orthorhombic Cd3PI3 (Cmc2_1, #36) by ML-r2SCAN => static k value 10
monoclinic TiFeGdPbO6(010) slab (Pc, #7) by ML-r2SCAN => IP 5.6 eV
orthorhombic LaPdCdBa intermetallic (Aea2, #41), (100)-oriented surface by ML-r2SCAN => E_vac − E_F 2.5 eV
trigonal AcH2At(10-11) slab (P-3m1, #164) by ML-r2SCAN+rVV10 => IP 5.3 eV
tetragonal MgMo2Ir3 intermetallic (P4/mmm, #123), Mg–Ir antisite pair, charge: 0 by ML-r2SCAN => formation energy of a close antisite pair 1.6 eV
hexagonal Ca3In intermetallic (P6_3/mmc, #194), (11-21)-oriented surface by ML-r2SCAN => E_surf 0.6 J/m²
orthorhombic SiI2Br (Pnma, #62) by ML-r2SCAN+rVV10 => hole effective mass 2.5 m0
film of CeO2 (111) (Fm-3m) on AlInAs2 (100) (P-4m2) [zincblende (110)] by ML-r2SCAN+rVV10 with HSE06 band edges => valence band offset (film relative to the substrate) -2.5 eV